Zr2TiSi2 (space group P4/mbm), Ti and Si on each other's sites, charge: 0
functional: ML-DFT (r2SCAN)
formation energy of a close antisite pair: 3.33 eV

monoclinic Ca₂Si₃O₈ (space group C2/m, #12), calcium–silicon anti-site defect pair, charge: 0
functional: ML-DFT (r2SCAN)
formation energy of a close antisite pair: 4.00 eV

tetragonal Zn₉Ga₂Ru (space group P4/mmm, #123), ruthenium–zinc anti-site defect pair, charge: 0
functional: ML-DFT (r2SCAN)
formation energy of a close antisite pair: 0.17 eV

Sr8IrAg2 (space group C2/m), Sr and Ag on each other's sites, charge: 0
functional: ML-DFT (r2SCAN)
formation energy of a close antisite pair: 1.27 eV

monoclinic Al₂I₅ (space group C2/m, #12), aluminum–iodine anti-site defect pair, charge: 0
functional: ML-r2SCAN+rVV10
formation energy of a close antisite pair: 3.47 eV

rhombohedral Tc₂AgBe₁₆ (space group R3m, #160), beryllium–silver anti-site defect pair, charge: 0
functional: ML-DFT (r2SCAN)
formation energy of a close antisite pair: -0.04 eV

orthorhombic Cr₂SiO₄ (space group Fddd, #70), chromium–silicon anti-site defect pair, charge: 0
functional: ML-r2SCAN+U
formation energy of a close antisite pair: 4.32 eV

tetragonal Nb₂GaSb₃ (space group P-4m2, #115), niobium–gallium anti-site defect pair, charge: 0
functional: ML-DFT (r2SCAN)
formation energy of a close antisite pair: 2.92 eV

rhombohedral Nd₂Th₃ (space group R-3m, #166), thorium–neodymium anti-site defect pair, charge: 0
functional: ML-DFT (r2SCAN)
formation energy of a close antisite pair: 0.02 eV

orthorhombic In₂Mo₃O₁₂ (space group Pbcn, #60), molybdenum–indium anti-site defect pair, charge: 0
functional: ML-DFT (r2SCAN)
formation energy of a close antisite pair: 4.30 eV

orthorhombic Al₈BiAs₇ (space group I2₁2₁2₁, #24), aluminum–bismuth anti-site defect pair, charge: 0
functional: ML-r2SCAN+rVV10
formation energy of a close antisite pair: 1.95 eV

orthorhombic AmVO₄ (space group Ima2, #46), americium–vanadium anti-site defect pair, charge: 0
functional: ML-DFT (r2SCAN)
formation energy of a close antisite pair: 3.15 eV

KFe5Si2O12 (space group Pnnm), K and Si on each other's sites, charge: 0
functional: ML-r2SCAN+U
formation energy of a close antisite pair: 5.58 eV

hexagonal HfPd₂ (space group P6₃/mmc, #194), palladium–hafnium anti-site defect pair, charge: 0
functional: ML-DFT (r2SCAN)
formation energy of a close antisite pair: 1.39 eV

orthorhombic Pd₃Ge₂ (space group Cmcm, #63), germanium–palladium anti-site defect pair, charge: 0
functional: ML-DFT (r2SCAN)
formation energy of a close antisite pair: 1.63 eV

orthorhombic BaPt₃Zn₂ (space group Cmcm, #63), zinc–platinum anti-site defect pair, charge: 0
functional: ML-DFT (r2SCAN)
formation energy of a close antisite pair: 1.09 eV